tetragonal Ca2Li2Si5O13 [I-4m2] was studied in ML-r²SCAN, where its average LTC at 300 K excluding isotope scattering, from r2SCAN Boltzmann transport calculations equals 2.1 W/(m·K).

tetragonal Mg6La6Cs2P3F23 [I4_1/amd] was studied in ML-r²SCAN, where its average LTC at 300 K excluding isotope scattering, from r2SCAN Boltzmann transport calculations equals 2.0 W/(m·K).

MgSc2VCrO8 [Cc] (at 300 K) was studied in ML-r2SCAN+U, where its phonon thermal conductivity of the isotopically pure crystal equals 7 W/(m·K).

Sr3Ca9Ni4O16 [P2/m] (temperature: 300) was studied in ML-r²SCAN, where its average LTC at 300 K excluding isotope scattering, from r2SCAN Boltzmann transport calculations equals 6 W/(m·K).

Within ML-r2SCAN+rVV10, Nd2Y4Te4S5 [R3] (at 300 K) is found to have a phonon thermal conductivity of the isotopically pure crystal of 1.4 W/(m·K).

rhombohedral ordered Ga0.5Al0.5F3 [R-3] (at 300 K) was studied in ML-r2SCAN+U, where its phonon thermal conductivity of the isotopically pure crystal equals 12 W/(m·K).

triclinic BiSrBaSbO6 [P-1] (at 300 K) was studied in ML-r²SCAN, where its phonon thermal conductivity of the isotopically pure crystal equals 1.7 W/(m·K).

Within ML-r²SCAN, Er2Te4O11 [C2/c] is found to have an average LTC at 300 K excluding isotope scattering, from r2SCAN Boltzmann transport calculations of 2.5 W/(m·K).

Within ML-r²SCAN, monoclinic Hf8AgNdRa2Ba4O24 [Pm] is found to have an average LTC at 300 K excluding isotope scattering, from r2SCAN Boltzmann transport calculations of 2.0 W/(m·K).

orthorhombic AlCdSbS [Pmn2_1] (at 300 K) was studied in ML-r2SCAN+rVV10, where its phonon thermal conductivity of the isotopically pure crystal equals 8 W/(m·K).

Within ML-r2SCAN+rVV10, orthorhombic MgAs [Pbca] (temperature: 300) is found to have an average LTC at 300 K excluding isotope scattering, from r2SCAN Boltzmann transport calculations of 5 W/(m·K).

monoclinic ordered NaAlB2Se3.5S1.5 [C2] (at 300 K) was studied in ML-r²SCAN, where its phonon thermal conductivity of the isotopically pure crystal equals 0.8 W/(m·K).

Li6Sc3Ta3B2O18 [P1] (at 300 K) was studied in ML-r²SCAN, where its phonon thermal conductivity of the isotopically pure crystal equals 4 W/(m·K).

Within ML-r2SCAN+rVV10, rhombohedral TlCsCl2 [R-3m] (at 300 K) is found to have a phonon thermal conductivity of the isotopically pure crystal of 0.6 W/(m·K).

LaSe2 [P21/c] was studied in ML-r2SCAN+rVV10, where its average LTC at 300 K excluding isotope scattering, from r2SCAN Boltzmann transport calculations equals 2.5 W/(m·K).

Within ML-r²SCAN, Na2SiTe3 [Cc] (temperature: 300) is found to have an average LTC at 300 K excluding isotope scattering, from r2SCAN Boltzmann transport calculations of 0.32 W/(m·K).

monoclinic PdBiLaS5 [P2_1/c] (at 300 K) was studied in ML-r2SCAN+rVV10, where its phonon thermal conductivity of the isotopically pure crystal equals 1.8 W/(m·K).

Within ML-r²SCAN, CaBi2O4 [P-1] (temperature: 300) is found to have an average LTC at 300 K excluding isotope scattering, from r2SCAN Boltzmann transport calculations of 1.9 W/(m·K).

Within ML-r²SCAN, SmLa2Ga3O9 [P63cm] (temperature: 300) is found to have an average LTC at 300 K excluding isotope scattering, from r2SCAN Boltzmann transport calculations of 5 W/(m·K).

monoclinic MgWO4·H2O [P2_1/c] (at 300 K) was studied in ML-r²SCAN, where its phonon thermal conductivity of the isotopically pure crystal equals 3.0 W/(m·K).

Within ML-r2SCAN+rVV10, monoclinic GaLiSb2Se4S [Cc] (at 300 K) is found to have a phonon thermal conductivity of the isotopically pure crystal of 1.0 W/(m·K).

orthorhombic RhLiGeS4 [Imma] (at 300 K) was studied in ML-r²SCAN, where its phonon thermal conductivity of the isotopically pure crystal equals 12 W/(m·K).

Within ML-r²SCAN, tetragonal SrAg2GeTe4 [I-42m] is found to have an average LTC at 300 K excluding isotope scattering, from r2SCAN Boltzmann transport calculations of 0.4 W/(m·K).

Within ML-r2SCAN+rVV10, SrAl2Se4 [C2/c] is found to have an average LTC at 300 K excluding isotope scattering, from r2SCAN Boltzmann transport calculations of 1.8 W/(m·K).

Within ML-r2SCAN+rVV10, hexagonal Zn2Ra2Sb2O [P6_3/mmc] (at 300 K) is found to have a phonon thermal conductivity of the isotopically pure crystal of 3.0 W/(m·K).

FeF3 [Pnma] (at 300 K) was studied in ML-r²SCAN, where its phonon thermal conductivity of the isotopically pure crystal equals 5 W/(m·K).

Within ML-r²SCAN, monoclinic V2B4Se2S13O4 [C2/c] (at 300 K) is found to have a phonon thermal conductivity of the isotopically pure crystal of 2.3 W/(m·K).

Within ML-r²SCAN, tetragonal ScBa2SbO6 [I4/m] (at 300 K) is found to have a phonon thermal conductivity of the isotopically pure crystal of 5 W/(m·K).

Within ML-r²SCAN, Cd3ScRhO6 [R-3c] (at 300 K) is found to have a phonon thermal conductivity of the isotopically pure crystal of 6 W/(m·K).

Within ML-r2SCAN+rVV10, rhombohedral ordered In3Te3Se0.75S2.25As [R3m] (at 300 K) is found to have a phonon thermal conductivity of the isotopically pure crystal of 0.8 W/(m·K).

monoclinic WLaSbO6 [P2_1/c] (at 300 K) was studied in ML-r²SCAN, where its phonon thermal conductivity of the isotopically pure crystal equals 1.4 W/(m·K).

CuGa5S8 [C2] was studied in ML-r²SCAN, where its average LTC at 300 K excluding isotope scattering, from r2SCAN Boltzmann transport calculations equals 10 W/(m·K).